Estimated by a model fitted to DFT

Fm-3m MgS(100) on Ama2 Sr2GeSe4(100) by ML-predicted r2SCAN+rVV10 -> work of separation 0.4 J/m²
Fm-3m HfN(100) on R-3m CdCl2(0001) by ML-predicted r2SCAN+rVV10 (remark: this method failed a lab check: work of separation) -> work of separation 0.8 J/m²